Formula & Functional & Remark & Ideal work of separation [J/m²] \\
\hline
Al(001) on B-ended HfB2(0001) (aluminium diboride structure) & ML-r²SCAN+rVV10 & this method failed a lab check & 3.62 \\
AgMg(110) on AlPO4(10−12) (berlinite structure) & ML-r²SCAN+rVV10 & this method failed a lab check & 0.66 \\
CuZn (110) on LiCl (110) (rock salt structure) & ML-r²SCAN+rVV10 & this method failed a lab check & 0.42 \\
Pd (111) on BeO (11−20) (wurtzite structure) & ML-r²SCAN+rVV10 & this method failed a lab check & 0.85 \\
Nb (110) on LaPO4 (010) (monazite structure) & ML-r²SCAN+rVV10 & this method failed a lab check & 0.93 \\
W (110) on ZrSiO4 (100) (zircon structure) & ML-r²SCAN+rVV10 & this method failed a lab check & 1.37 \\
Bi (0001) on Li-terminated LiAlO2 (101) (γ-LiAlO2 structure) & ML-r²SCAN+rVV10 & this method failed a lab check & 0.25 \\
Zn (0001) on WB (110) (α-MoB structure) & ML-r²SCAN+rVV10 & this method failed a lab check & 1.99 \\
Ce (001) on MgWO4 (010) (wolframite structure) & ML-r²SCAN+rVV10 & this method failed a lab check & 1.54 \\
Ir (111) on CoSi (110) (FeSi structure) & ML-r²SCAN+rVV10 & this method failed a lab check & 4.12 \\
Pd (001) on N-terminated Ta2N (11−21) (ε-Fe2N structure) & ML-r²SCAN+rVV10 & this method failed a lab check & 3.17 \\
Tl (0001) on NbN (110) (rock salt structure) & ML-r²SCAN+rVV10 & this method failed a lab check & 1.60 \\
La (001) on Ti-terminated Ti2AlC (0001) (211 MAX structure) & ML-r²SCAN+rVV10 & this method failed a lab check & 2.66 \\
Mo (110) on Sr-terminated SrSnO3 (010) (orthorhombic perovskite structure) & ML-r²SCAN+rVV10 & this method failed a lab check & 1.14 \\
CuZn (110) on SiO2 (111) (α-cristobalite structure) & ML-r²SCAN+rVV10 & this method failed a lab check & 0.57 \\
Ru (0001) on HfGeO4 (001) (scheelite structure) & ML-r²SCAN+rVV10 & this method failed a lab check & 1.65 \\
NiAl (110) on Y2Si2O7 (110) (thortveitite structure) & ML-r²SCAN+rVV10 & this method failed a lab check & 0.96 \\
Sr(001) on Ta2C(01−11) (anti-CdI2 structure) & ML-r²SCAN+rVV10 & this method failed a lab check & 1.57 \\
Rh(111) on ZrSiO4(100) (zircon structure) & ML-r²SCAN+rVV10 & this method failed a lab check & 1.10 \\
Nb (110) on PtSi (111) (MnP structure) & ML-r²SCAN+rVV10 & this method failed a lab check & 3.96 \\
Ba(110) on Mo2C(101) (ζ-Fe2N structure) & ML-r²SCAN+rVV10 & this method failed a lab check & 2.09 \\
Ag (001) on Si2N2O (110) (sinoite structure) & ML-r²SCAN+rVV10 & this method failed a lab check & 1.22 \\
K (110) on SiC (110) (zinc blende structure) & ML-r²SCAN+rVV10 & this method failed a lab check & 1.08 \\
RuAl (110) on SnO2 (100) (rutile structure) & ML-r²SCAN+rVV10 & this method failed a lab check & 2.40 \\